Estimates, from a fitted model

Mn2BeSi4 has an ML-estimated energy of formation that is -0.19 eV/atom. Li6Si9PbO23 has an ML-estimated energy of formation that is -2.8 eV/atom.